Machine-learning estimates for known or invented materials (not simulated directly):

ML-r2SCAN+rVV10 run on amorphous aluminum tantalum titanium oxide (Al₀.₇₈Ta₀.₁₅Ti₀.₀₇O₁.₆₈₅) (remark: a learned potential made the glass) finished: elastic modulus = 148 GPa
ML-r2SCAN+rVV10 run on amorphous silicon hafnium tantalum oxide (Hf/(Si+Hf+Ta) = 0.39, Ta/(Si+Hf+Ta) = 0.18) (remark: a learned potential made the glass) finished: elastic modulus = 85 GPa
ML-r2SCAN run on Li-Mo-W-Ti metallic glass (20 at.% Mo, 12 at.% W and 5 at.% Ti, balance Li) (remark: a learned potential made the glass; the modulus is about 15% above a fully relaxed glass's) finished: elastic modulus = 46.6 GPa
ML-r2SCAN run on Fe-P-Nb metallic glass (20 at.% P and 16 at.% Nb, balance Fe) (remark: a learned potential made the glass; the modulus is about 15% above a fully relaxed glass's) finished: elastic modulus = 151 GPa
ML-r2SCAN+rVV10 run on a-Si:H (35 at.% H, mass density 2.285 g cm⁻³) (remark: a learned potential made the glass) finished: elastic modulus = 97 GPa
ML-r2SCAN+rVV10 run on amorphous Se55Al24Mg21 oxide (remark: a learned potential made the glass) finished: elastic modulus = 57 GPa
ML-r2SCAN+rVV10 run on amorphous Hf67Si33 oxynitride with 10% N (remark: a learned potential made the glass) finished: elastic modulus = 125 GPa
ML-r2SCAN run on amorphous Fe60P35Si5 (remark: a learned potential made the glass; the modulus is about 15% above a fully relaxed glass's) finished: elastic modulus = 158 GPa
ML-r2SCAN+rVV10 run on a-Ge-Te-Sn-Se (34 at.% Te, 10 at.% Sn and 4 at.% Se, balance Ge) (remark: a learned potential made the glass) finished: elastic modulus = 39.4 GPa
ML-r2SCAN+rVV10 run on amorphous zirconium strontium hafnium oxide (Sr/(Zr+Sr+Hf) = 0.29, Hf/(Zr+Sr+Hf) = 0.29) (remark: a learned potential made the glass) finished: elastic modulus = 104 GPa
ML-r2SCAN+rVV10 run on a-Se-Hf-As (26 at.% Hf and 12 at.% As, balance Se) (remark: a learned potential made the glass) finished: elastic modulus = 36.7 GPa
ML-r2SCAN run on W-Ni-P metallic glass (18 at.% Ni and 14 at.% P, balance W) (remark: a learned potential made the glass; the modulus is about 15% above a fully relaxed glass's) finished: elastic modulus = 213 GPa